According to ML-r²SCAN, a (100)-oriented surface of TaV$_2$C$_2$ (space group C2/m) has a WF of 4.59 eV.